ML-HSE06 predicts that Gd on Sr's site in Sr2ZnPdO5 (Cmc21) (remark: further charges may be stable; 4f levels left out) has a donor level (0/+) above E$_{v}$ of 1.55 eV.

ML-r²SCAN with HSE06 band edges predicts that an oxygen-site vacancy in orthorhombic ScVO$_{4}$ (#62) (remark: further charges may be stable) has a donor level (0/+) above E$_{v}$ of 3.91 eV.

ML-r²SCAN with HSE06 band edges predicts that a lithium atom occupying a calcium lattice site in rhombohedral Sr$_{6}$CaHf(BO$_{3}$)$_{6}$ (#148) (remark: further charges may be stable) has a donor level (0/+) above E$_{v}$ of 0.68 eV.

ML-HSE06 gives an antimony atom occupying a germanium lattice site in tetragonal Ba$_{2}$ZnGe$_{2}$O$_{7}$ (#113) (remark: further charges may be stable) a donor level (0/+) above E$_{v}$ of 3.24 eV.

ML-r²SCAN with HSE06 band edges predicts that a nickel atom occupying an oxygen lattice site in trigonal BaCa$_{2}$MgGe$_{2}$O$_{8}$ (#147) (remark: further charges may be stable) has a donor level (0/+) above E$_{v}$ of 2.99 eV.

ML-r²SCAN with HSE06 band edges predicts that La on Sr's site in Sr2CoTaO6 (Fm-3m) (remark: further charges may be stable) has a donor level (0/+) above E$_{v}$ of 3.37 eV.

ML-HSE06 gives an yttrium atom occupying a cadmium lattice site in cubic ordered Cd$_{0.125}$Zn$_{0.875}$Se (#216) (remark: further charges may be stable) a donor level (0/+) above E$_{v}$ of 2.19 eV.

ML-HSE06 predicts that aluminum on the tin site in monoclinic Al$_{4}$SnS$_{7}$ (#7) (remark: further charges may be stable) has a donor level (0/+) above E$_{v}$ of 2.27 eV.